Properties predicted by machine learning for materials that may not exist

formula	symmetry	system	functional	remark	result
monoclinic C14H10Cl2N4	C2/c, no. 15	chlorine-site vacancy (V_Cl)	ML-r²SCAN+rVV10 with HSE06 band edges	further charges may be stable	transition level above valence band (+1/0) 0.94 eV
rhombohedral MnCaO2	R-3m, no. 166	-	ML-r²SCAN	-	hole mass 4.1 m_e
orthorhombic barium tetrafluoroberyllate	Pnma, no. 62	-	ML-r²SCAN	without LO-TO splitting	highest zone-center phonon 914 cm⁻¹
NiSi2 on Ga2AsP(001)	-	-	ML-r²SCAN	-	interface energy 0.77 J/m²
glassy Sb50Ge14Te36	-	-	ML-r²SCAN+rVV10	a learned potential made the glass	Young's modulus 27.1 GPa
β-Co(111) with a tetragonal MoB(001) overlayer	-	-	ML-r²SCAN+rVV10	this method failed a lab check	work of separation 4.81 J/m²
amorphous As27S65Se8	-	-	an ML model of a learned potential	-	density 2.84 g/cm³
monoclinic SrMg3SnN4	Cm, no. 8	-	ML-r²SCAN	without LO-TO splitting	highest zone-center phonon 696 cm⁻¹
trigonal ThCu2As2	P-3m1, no. 164	temperature: 300	ML-r²SCAN+rVV10	-	mean lattice thermal conductivity with one isotope of each element at 300 K by the Boltzmann equation in r2SCAN 5.0 W/(m K)
monoclinic ScCu2Te3	C2/m, no. 12	(20-1)-oriented surface	ML-r²SCAN	-	adsorption energy of CO by r2SCAN -0.63 eV
rhombohedral RbNdO2(0001)/cubic Si(111) heterojunction	-	-	ML-r²SCAN+rVV10 with HSE06 band edges	4f levels left out	valence offset (film less substrate) -0.27 eV
tetragonal Dy5Ga3Cu2Pd10	P4/mmm, no. 123	-	ML-r²SCAN	-	phonon-limited resistivity at 300 K 26.9 μΩ cm
orthorhombic CaPdIn4	Cmcm, no. 63	-	ML-r²SCAN	-	phonon-limited resistivity at 300 K 16.2 μΩ cm
SrMn2O(VO4)2	C2	-	ML-r²SCAN+U and HSE06	-	static dielectric constant 11.2
orthorhombic mercury(II) hydroxide fluoride	P2_12_12_1, no. 19	-	ML-r²SCAN	-	static dielectric constant 8.0
RbLuZnTe3	Cmcm	(010) surface, from the bulk band edges	ML-r²SCAN+rVV10	-	ionization energy 2.91 eV